{"formula": "AgTi₃Fe₂", "sg": "P6₃/mmc", "xc": "ML-DFT (r2SCAN)", "imaginary permittivity ε″ at 633 nm": 23}
{"formula": "C₁₀H₁₀Si₄O₂", "sg": "C2/c", "xc": "ML-r2SCAN + SOC", "linear-in-k valence-band spin-splitting parameter [eV Å]": 0.000}